Machine-learning estimates, not calculations

[ML-predicted r2SCAN+rVV10] Nb(110) on an YAlO₃(001) substrate (remark: this method failed a lab check: a work of adhesion's change between two substrates): interface separation energy = 2.1 J/m^2
[ML-predicted r2SCAN+rVV10] Ge(110)/NaLuS₂(10-14): work of separation per unit area = 0.5 J/m^2
[ML-predicted r2SCAN+rVV10] trigonal Si₃N₄(10-10)/CeO₂(110): work of separation per unit area = 2.4 J/m^2
[ML-predicted r2SCAN+rVV10] Immm Nb3B4(001) on C2/m Pt3Si(110): work of separation per unit area = 4.5 J/m^2
[ML-predicted r2SCAN+rVV10] VB₂(10-12)/Mg₃NF₃(100) (remark: this method failed a lab check: work of separation): work of separation per unit area = 2.3 J/m^2
[ML-predicted r2SCAN+rVV10] NbGa₃(001)/Ti(0001): work of separation per unit area = 4 J/m^2
[ML-predicted r2SCAN+rVV10] P-3m1 SrMg2As2(0001) on R-3m Sb2Te3(0001): work of separation per unit area = 0.5 J/m^2
[ML-predicted r2SCAN+rVV10] PdSb₂(111)/Mg₄Ta₂O₉(0001) (remark: this method failed a lab check: work of separation): work of separation per unit area = 0.9 J/m^2
[ML-predicted r2SCAN+rVV10] I-4 Cu2ZnSnS4(001) on Cmc21 Bi2GeO5(100): work of separation per unit area = 0.9 J/m^2
[ML-predicted r2SCAN+rVV10] tetragonal YSi₂(103)/ZrRu(110): work of separation per unit area = 3.1 J/m^2
[ML-predicted r2SCAN+rVV10] Al(111)/InTe(100): work of separation per unit area = 0.8 J/m^2
[ML-predicted r2SCAN+rVV10] TaMoN(001)/PdGa(100): work of separation per unit area = 1.7 J/m^2
[ML-predicted r2SCAN+rVV10] Zn(0001) on an Al-terminated Nb₂AlC(0001) substrate (remark: this method has passed no lab check, and failed one on pairs that react): interface separation energy = 1.8 J/m^2
[ML-predicted r2SCAN+rVV10] SmRh(100)/YP(100): work of separation per unit area = 2.4 J/m^2
[ML-predicted r2SCAN+rVV10] Cu(100)/NbRuSb(110) (remark: this method failed a lab check: work of separation): work of separation per unit area = 3.1 J/m^2
[ML-predicted r2SCAN+rVV10] Ta₂O₅(100)/Cu₂ZnSiS₄(010): work of separation per unit area = 0.4 J/m^2